Calculated results with some random noise added

| formula | symmetry | system | method | remark | result |
|---|---|---|---|---|---|
| HfO2 | P21/c | Al in interstitial configuration, q = +3, monoclinic | approximate HSE06 | - | kinetic barrier to long-range diffusion (within the (1 0 0) plane) 2.44 eV |
| C | - | C-site Al with an adjacent C vacancy in charge state -2, diamond-cubic, unpaired electrons: 1 | approximate r2SCAN | The r2SCAN search in the smaller supercell gave a path whose top lies 0.2 eV above this path's highest saddle in that same cell | migration energy (in all three dimensions) 7.38 eV |
| zinc-blende GaP | - | Ge on Ga moving with a neighbouring V_Ga, q = -2 | approximate r2SCAN | - | migration barrier (in all three dimensions) 2.01 eV |
| LaAlO3 | R-3c | Sn migration by the interstitial mechanism, rhombohedral, charge +4 | approximate HSE06 | In r2SCAN a form with the displaced host atom further from the guest, or the host further rearranged, lies up to 0.5 eV below the lowest compact form | migration barrier (in all three dimensions) 3.16 eV |
| Co | P63/mmc | Ta_Co-V_Co pair, hcp | approximate r2SCAN | - | long-range migration barrier (in all three dimensions) 0.54 eV |
| Ga2O3 | C2/m | Mo_int(+4), β-phase, unpaired electrons: 2 | approximate r2SCAN | r2SCAN's barrier changed by +0.31 eV from the smaller supercell to the larger, so it may not be converged in the cell's size; In r2SCAN a form with the displaced host atom further from the guest, or the host further rearranged, lies up to 0.3 eV below the lowest compact form | migration energy (along [0 0 1]) 0.97 eV |
| YOF | R-3m | S migration by the interstitial mechanism, rhombohedral, charge +2 | approximate r2SCAN | In r2SCAN a form with the displaced host atom further from the guest, or the host further rearranged, lies up to 0.6 eV below the lowest compact form; In r2SCAN the search met a form with two or more host atoms on other elements' sites, 2.3 eV under the path's top | long-range migration barrier (within the (0 0 1) plane) 1.9 eV |
| SrTiO3 | I4/mcm | interstitial Mg diffusion, tetragonal, charge +2 | approximate HSE06 | - | migration barrier (in all three dimensions) 0.74 eV |
| BN | F-43m | diffusing Fe interstitials carrying total charge 0, zinc-blende, unpaired electrons: 2 | approximate r2SCAN | - | long-range migration barrier (in all three dimensions) 1.92 eV |
| bixbyite Y2O3 | - | -2 state of Ge on the Y site paired with a Y vacancy | approximate r2SCAN | - | diffusion barrier (in all three dimensions) 2.22 eV |
| InP | F-43m | diffusing Ni interstitials carrying total charge 0, zinc-blende | approximate HSE06 | - | long-range migration barrier (in all three dimensions) 0.67 eV |
| SiC | F-43m | -1 state of interstitial Cl atoms, 3C | approximate r2SCAN | At the lowest form or the saddle a carrier is only weakly bound, and spreads over much of the supercell | long-range migration barrier (in all three dimensions) 1.66 eV |